Learned estimates of DFT results for known or invented materials

We ran ML-r2SCAN on an IrSi$_3$ gate electrode on amorphous ZrO$_2$, with 4.5 interfacial O atoms per nm² (remark: a learned potential made the glass) and found that its W$_{sep}$ (unrelaxed) is 3.3 J/m^2.
When an In$_3$Ta gate electrode on amorphous HfO$_2$, with 7 interfacial O atoms per nm² is calculated with ML-r2SCAN (remark: a learned potential made the glass), the W$_{sep}$ (unrelaxed) is 2.6 J/m^2.
We ran ML-r2SCAN on a crystalline HfWN$_2$ gate electrode on amorphous HfO$_2$ (remark: a learned potential made the glass) and found that its W$_{sep}$ (unrelaxed) is 1.5 J/m^2.
When a FeZr gate electrode on amorphous Al$_2$O$_3$ is calculated with ML-r2SCAN (remark: a learned potential made the glass), the W$_{sep}$ (unrelaxed) is 3.0 J/m^2.
We ran ML-r2SCAN on TaRh on amorphous HfO2 (remark: a learned potential made the glass) and found that its W$_{sep}$ (unrelaxed) is 2.9 J/m^2.
When a W$_3$Ga gate electrode on amorphous SiO$_2$ is calculated with ML-r2SCAN (remark: a learned potential made the glass), the W$_{sep}$ (unrelaxed) is 0.6 J/m^2.
We ran ML-r2SCAN on crystalline Pt3ReN4 on amorphous HfO2 (remark: a learned potential made the glass) and found that its W$_{sep}$ (unrelaxed) is 1.8 J/m^2.
We ran ML-r2SCAN on a crystalline Ir$_3$Tc gate electrode on amorphous HfO$_2$, with 7 interfacial O atoms per nm² (remark: a learned potential made the glass) and found that its W$_{sep}$ (unrelaxed) is 1.9 J/m^2.
When a largely disordered ReMo gate electrode on amorphous Al$_2$O$_3$ is calculated with ML-r2SCAN (remark: a learned potential made the glass), the W$_{sep}$ (unrelaxed) is 2.6 J/m^2.
We ran ML-r2SCAN on a La$_3$Bi gate electrode on amorphous SiO$_2$ (remark: a learned potential made the glass) and found that its W$_{sep}$ (unrelaxed) is 2.4 J/m^2.
When crystalline W3Ru on amorphous ZrO2 is calculated with ML-r2SCAN (remark: a learned potential made the glass), the W$_{sep}$ (unrelaxed) is 3.1 J/m^2.
We ran ML-r2SCAN on a Hf$_3$Nb gate electrode on amorphous Al$_2$O$_3$, with 2 interfacial O atoms per nm² (remark: a learned potential made the glass) and found that its W$_{sep}$ (unrelaxed) is 3.4 J/m^2.
When a Hf$_3$Si gate electrode on amorphous ZrO$_2$, with 4.5 interfacial O atoms per nm² is calculated with ML-r2SCAN (remark: a learned potential made the glass), the W$_{sep}$ (unrelaxed) is 4.0 J/m^2.
We ran ML-r2SCAN on a crystalline AlIn gate electrode on amorphous HfO$_2$ (remark: a learned potential made the glass) and found that its W$_{sep}$ (unrelaxed) is 1.5 J/m^2.
When a crystalline TiVC$_2$ gate electrode on amorphous ZrO$_2$, with 2 interfacial O atoms per nm² is calculated with ML-r2SCAN (remark: a learned potential made the glass), the W$_{sep}$ (unrelaxed) is 3.6 J/m^2.
When Zn3Ni on amorphous Al2O3 is calculated with ML-r2SCAN (remark: a learned potential made the glass), the W$_{sep}$ (unrelaxed) is 0.8 J/m^2.
When a PtMg gate electrode on amorphous HfO$_2$ is calculated with ML-r2SCAN (remark: a learned potential made the glass), the W$_{sep}$ (unrelaxed) is 2.4 J/m^2.
When crystalline Ta3CaN4 on amorphous ZrO2 with 7 O/nm² between them is calculated with ML-r2SCAN (remark: a learned potential made the glass), the W$_{sep}$ (unrelaxed) is 4.2 J/m^2.
We ran ML-r2SCAN on Zr3Si on amorphous ZrO2 with 2 O/nm² between them (remark: a learned potential made the glass) and found that its W$_{sep}$ (unrelaxed) is 4.0 J/m^2.
When a Cr$_3$Mo gate electrode on amorphous SiO$_2$ is calculated with ML-r2SCAN (remark: a learned potential made the glass), the W$_{sep}$ (unrelaxed) is 1.8 J/m^2.
We ran ML-r2SCAN on a crystalline Ni$_3$Tc gate electrode on amorphous Al$_2$O$_3$ (remark: a learned potential made the glass) and found that its W$_{sep}$ (unrelaxed) is 1.6 J/m^2.
We ran ML-r2SCAN on a Ca$_3$Ta gate electrode on amorphous ZrO$_2$ (remark: a learned potential made the glass) and found that its W$_{sep}$ (unrelaxed) is 3.5 J/m^2.
When an Al$_3$Ti gate electrode on amorphous HfSiO$_4$, with 2 interfacial O atoms per nm² is calculated with ML-r2SCAN (remark: a learned potential made the glass), the W$_{sep}$ (unrelaxed) is 1.4 J/m^2.
We ran ML-r2SCAN on AgMn on amorphous Al2O3 with 4.5 O/nm² between them (remark: a learned potential made the glass) and found that its W$_{sep}$ (unrelaxed) is 2.1 J/m^2.
We ran ML-r2SCAN on a Ba$_3$Ir gate electrode on amorphous SiO$_2$ (remark: a learned potential made the glass) and found that its W$_{sep}$ (unrelaxed) is 2.3 J/m^2.
We ran ML-r2SCAN on a Pd gate electrode on amorphous Al$_2$O$_3$, with 2 interfacial O atoms per nm² (remark: a learned potential made the glass) and found that its W$_{sep}$ (unrelaxed) is 1.4 J/m^2.
We ran ML-r2SCAN on a BaCo gate electrode on amorphous HfO$_2$, with 4.5 interfacial O atoms per nm² (remark: a learned potential made the glass) and found that its W$_{sep}$ (unrelaxed) is 2.5 J/m^2.
When a crystalline MoW gate electrode on amorphous HfSiO$_4$ is calculated with ML-r2SCAN (remark: a learned potential made the glass), the W$_{sep}$ (unrelaxed) is 1.7 J/m^2.
We ran ML-r2SCAN on a largely disordered Ca$_3$Sc gate electrode on amorphous ZrO$_2$ (remark: a learned potential made the glass) and found that its W$_{sep}$ (unrelaxed) is 4.2 J/m^2.
When a Pt$_3$Cr gate electrode on amorphous Al$_2$O$_3$, with 7 interfacial O atoms per nm² is calculated with ML-r2SCAN (remark: a learned potential made the glass), the W$_{sep}$ (unrelaxed) is 1.9 J/m^2.
When a Ni$_3$Cr gate electrode on amorphous ZrO$_2$ is calculated with ML-r2SCAN (remark: a learned potential made the glass), the W$_{sep}$ (unrelaxed) is 2.2 J/m^2.
When a Sb$_3$Zr gate electrode on amorphous ZrO$_2$ is calculated with ML-r2SCAN (remark: a learned potential made the glass), the W$_{sep}$ (unrelaxed) is 1.0 J/m^2.